Properties predicted by machine learning for known or invented materials (not calculations)

At the ML-r²SCAN level, CuBaZrS$_3$ (P2$_1$/m) (remark: without LO-TO splitting) shows a highest-frequency Γ mode without LO–TO splitting of 323 cm-1.
At the ML model of a learned potential level, melt-quenched amorphous Ga$_9$S$_{86}$Sb$_5$ shows a density ρ of 2.5 g/cm3.
According to ML-r2SCAN with HSE06 band edges, praseodymium replacing calcium in CaC$_2$ (Immm) (at the allowed chemical potentials that minimize its formation energy) (remark: further charges may be stable) has a ΔH$_f$ (E$_F$ = E$_{VBM}$ + E$_g$/2) of -0.9 eV.
According to ML-r2SCAN+rVV10, bismuth(0001) in contact with magnesium titanate (10−14) (ilmenite type) (remark: this method failed a lab check) has an ideal work of separation (W$_{sep}$) of 0.3 J/m².
According to ML-r2SCAN+rVV10 with HSE06 band edges, neodymium replacing calcium in SrCaSe$_2$ (P4/nmm) (remark: further charges may be stable; 4f levels left out) has a donor level (0/1+) above E$_v$ of 2.9 eV.
At the ML-HSE06 level, Mg$_3$Al$_4$In$_2$S$_{12}$ (Pmna) shows a predicted E$_g$ of 3.3 eV.
At the ML-r²SCAN level, a neutral oxygen vacancy in GeSi$_7$O$_{16}$ (P3$_1$21) (in the oxygen-rich limit) shows a defect formation enthalpy ΔH$_f$ of 4.2 eV.
According to ML-r2SCAN+rVV10, melt-quenched amorphous Al$_{0.74}$Si$_{0.21}$Ta$_{0.05}$O$_x$N$_y$ (N/(N+O) = 0.46) (remark: a learned potential made the glass) has a density ρ of 3.5 g/cm3.
According to ML-HSE06, FrBiHf$_2$O$_6$ (Pmn2$_1$) has a predicted E$_g$ of 4.4 eV.
At the ML-r²SCAN level, Y2Ag3Si (Pmm2) shows a bulk modulus of 82 GPa.
According to ML-r²SCAN, Mn$_3$Ni$_6$PdPt$_{18}$ (R3m) has a formation enthalpy of -0.2 eV per atom.
At the ML-r2SCANh level, Rb$_9$Sc$_3$Te$_{11}$Se$_{10}$ (P-1) shows a formation enthalpy of -1.1 eV per atom.